rhombohedral Ba2PdSc6Ga in No. 166 by ML-r2SCAN meta-GGA → ε2^inter(2 eV) 15.9
tetragonal ZnBeO2 in No. 122 by ML-r2SCAN meta-GGA → maximum energy harvesting figure of merit 5.74 GPa
rhombohedral Lu2FeSi8 in No. 148 by ML-r2SCAN meta-GGA → single-crystal elastic constant C44 70.8 GPa
monoclinic LiCrHfS4 in No. 10 by ML-r²SCAN shifted to the HSE06 gap → Δn(589 nm) 0.71